ML estimates for real and hypothetical materials:

When Mg₃VO₄(121) surface (P2/c, #13) is calculated with ML-r2SCAN+U, the ionization potential is 2.31 eV.

When NaBeAsO4 (I-4) is calculated with ML-r²SCAN, the energy of formation is -2.06 eV per atom.

When an a-Sc₀.₆Y₀.₄O₁.₅/Si gate stack is calculated with ML-r2SCAN with hybrid band edges (remark: a learned potential made the glass; this method failed a lab check), the electron barrier is 1.69 eV.

When non-crystalline Ta₀.₅₉Si₀.₃₆La₀.₀₅O₁.₅₆₈N₀.₄₆₈ is calculated with an ML model of a learned potential, the density is 5.72 g/cm³.

When BiGaO3/BiGa0.25Sc0.75O3 on BaSnO3(001) is calculated with an ML model of a dielectric-dependent hybrid + spin-orbit coupling (remark: this method failed a lab check), the hole barrier from the first layer into the second is 0.16 eV.

We ran ML-r2SCAN+rVV10 with HSE06 band edges on the Ta(111)/MoSi₂N₄ monolayer junction (remark: this method failed a lab check) and found that its electron barrier is -0.07 eV.

When amorphous Nd0.7Si0.3O1.65 on monolayer MoSe2 is calculated with ML-r2SCAN with hybrid band edges (remark: a learned potential made the glass; this method failed a lab check; 4f levels left out), the electron barrier is 3.09 eV.

When NaIn₂Ga₄NO₁₂ (I4̄, #82) is calculated with ML-r2SCAN+rVV10, the energy of formation is -1.71 eV per atom.

We ran ML-r²SCAN on GeSe (C2/m, #12) (remark: without LO-TO splitting) and found that its top optical phonon is 252 cm⁻¹.

We ran ML-r2SCAN+rVV10 with HSE06 band edges on Nb₃Ge(100) on CuBSe₂(110) (remark: this method failed a lab check) and found that its electron barrier is 1.41 eV.

When an a-Al₀.₇Zr₀.₃O₁.₆₅/Si gate stack is calculated with ML-r2SCAN with hybrid band edges (remark: a learned potential made the glass; this method failed a lab check), the electron barrier is 1.51 eV.

When the Os(0001)/GeS monolayer junction is calculated with ML-r2SCAN+rVV10 with HSE06 band edges (remark: this method failed a lab check), the electron barrier is 0.92 eV.

We ran ML-r2SCAN+rVV10 on ordered MgTe₀.₅S₀.₅ (R3m, #160) and found that its mean lattice thermal conductivity with one isotope of each element at 300 K by the Boltzmann equation in r2SCAN is 11.7 W/(m K).

When non-crystalline 89ZrO₂·11GeO₂ is calculated with ML-r2SCAN with HSE06's shift (remark: a learned potential made the glass; this method failed a lab check), the estimated Tauc gap is 5.09 eV.

When Nb at the Te position in Cu₂ZnSiTe₃S (Cm, #8) is calculated with an ML model of the study of a defect (r2SCAN, against HSE06's band edges) (remark: further charges may be stable), the defect's formation energy in mid-gap, under the growth that favours it is 3.58 eV.

When RuF2·2H2O (C2/m) is calculated with ML-r2SCAN+U+rVV10 (remark: without LO-TO splitting), the top optical phonon is 3517 cm⁻¹.